Estimates from a network trained on simulations (not calculations)

Calculations on HgCaSe2 (space group Cm, no. 8) with ML-DFT-HSE06 yield a predicted minimum vertical band gap in the presence of SOC of 1.34 eV.